Estimates, from a fitted model

Columns: ML-estimated maximum zone-centre phonon frequency [meV]; ML-estimated heat conductivity [W/(m K)]; ML-estimated compression modulus [gigapascals]
Na2Cd3ReI6Cl6 = 35.8 0.49 18.5
MgS₂Cl = 61.1 2.8 22.7
RbMn₂O₄ = 88.6 2.7 84
Rh2S9Cl6 = 65.1 2.5 13.5
NaEu(WS₄)₂ = 60.2 1.6 36.2
F₂S = 97.4 1.8 9.9
Na₃PrVHS₅ = 120 1.1 37.7
CaMgC₂Ga₀.₆O₅.₄ = 177 3.8 96